Estimated by a model fitted to DFT

## silicon, F at an interstitial site with an interstitial Ni atom as its nearest neighbour
estimated HSE06 results
fixed-charge binding energy (q = +1): 0.21 eV

## 4H-SiC (P63mc), single Bi atom replacing C directly beside Nb substituting for Si
ML-HSE06 results
complex binding energy, Bi_C(-1) + Nb_Si(-1) → Bi_C–Nb_Si(-2): 0.66 eV

## fluorite CaF2, Se on F's site next to interstitial Cl
ML-HSE06 results
charge-neutral pair binding energy: 1.49 eV

## β-Ga2O3, interstitial O and one Nb atom in place of a host Ga atom side by side
surrogate HSE06 results
binding energy (attraction positive) for Nb_Ga(+1) + O_i(-2) → Nb_Ga–O_i(-1): 1.78 eV

## sapphire (Al2O3), K on Al's site next to Si on Al's site
ML-estimated HSE06 results
charge-neutral pair binding energy: 7 eV

## zinc-blende GaAs, La substituting for Ga next to substitutional Se on the As sublattice
ML-estimated HSE06 results
energy released by the reaction La_Ga(0) + Se_As(+1) → La_Ga–Se_As(+1): 0.22 eV

## cubic ZnS, Fe on Zn's site next to interstitial H
surrogate HSE06 results
Fermi-level-dependent binding energy at the valence band's top: -0.11 eV

## monoclinic ZrO2, vacancy on the O site next to a V_Zr vacancy
ML-estimated HSE06 results
energy released by the reaction v_O(+2) + v_Zr(-2) → v_O–v_Zr(0): 2.3 eV

## 2H-MoS2 (P63/mmc), Li atom at an interstitial site beside Se at a S site
ML-HSE06 results
binding energy (positive if they attract) (Se_S(0) + Li_i(+1) → Se_S–Li_i(+1)): -0.08 eV

## monoclinic HfO2, interstitial Mn next to interstitial N
ML-estimated HSE06 results
energy released by the reaction Mn_i(+2) + N_i(0) → Mn_i–N_i(+2): 1.32 eV

## bixbyite In2O3 (Ia-3), germanium at an indium site next to a lanthanum atom occupying an indium site
ML-HSE06 results
complex binding energy for total charge +1: 0.2 eV

## wurtzite GaN, K atom occupying a Ga site next to a Na_i interstitial
ML-predicted HSE06 results
pair binding energy (K_Ga(-2) + Na_i(+1) → K_Ga–Na_i(-1)): 1.27 eV

## InGaZnO4 (P2/m), Ti_In-V_In complex, an ordered alloy
estimated HSE06 results
neutral binding energy: 2.21 eV

## zinc-blende InP, first-neighbour pair formed by a single Sn atom replacing In and the B_In substitutional defect
ML-estimated HSE06 results
neutral-state association energy: -0.03 eV

## zinc-blende ZnTe, vanadium interstitial defect adjacent to a Se-for-Te substitution
surrogate HSE06 results
binding energy (positive if they attract) (Se_Te(0) + vanadium_i(-1) → Se_Te–vanadium_i(-1)): 0.31 eV

## tetragonal SrTiO3 (I4/mcm), complex of Na substituting for Ti and Y at a Ti site
estimated HSE06 results
binding energy (positive if they attract) (Na_Ti(-1) + Y_Ti(-1) + h⁺ → Na_Ti–Y_Ti(-1)): 0.22 eV